| Formula | Functional | Remark | CBO (second layer − the first layer) [eV] |
|---|---|---|---|
| β-Al0.5In0.25Ga1.25O3/β-AlGaO3 heterojunction, coherently strained to (−201)-oriented β-Al1.5Ga0.5O3 | an ML model of a dielectric-dependent hybrid with spin–orbit coupling | this method failed a lab check | 0.7 |
| β-AlxIn1−xGaO3 (x = 0.5)/β-(InxGa1−x)2O3 (x = 0.125) heterojunction, coherently strained to (001)-oriented β-Al0.75Ga1.25O3 | an ML model of a dielectric-dependent hybrid with spin–orbit coupling | this method failed a lab check | -0.1 |
| KxNa1−xSbO3 (x = 0.5)/PbHfO3 heterojunction, coherently strained to (001)-oriented AgNbO3 | an ML model of a dielectric-dependent hybrid with spin–orbit coupling | this method failed a lab check | 2.4 |
| LaLuO3/NaNbxSb1−xO3 (x = 0.75) heterojunction, coherently strained to (001)-oriented SrTiO3 | an ML model of a dielectric-dependent hybrid with spin–orbit coupling | this method failed a lab check | -3.6 |
| PbTiO3/Sr0.5Pb0.5TiO3 on K0.5Ag0.5TaO3(001) | an ML model of a dielectric-dependent hybrid with spin–orbit coupling | this method failed a lab check | 0.1 |
| LaGaxIn1−xO3 (x = 0.75)/LaGaO3 heterojunction, coherently strained to (001)-oriented KNbO3 | an ML model of a dielectric-dependent hybrid with spin–orbit coupling | this method failed a lab check | 0.1 |
| β-Al0.75Ga1.25O3/β-AlGaO3 on β-Ga2O3(010) | an ML model of a dielectric-dependent hybrid with spin–orbit coupling | this method failed a lab check | 0.3 |
| K0.5Ag0.5Ta0.5Nb0.5O3/AgSbO3 heterojunction, coherently strained to (001)-oriented SrZrO3 | an ML model of a dielectric-dependent hybrid with spin–orbit coupling | this method failed a lab check | -1.7 |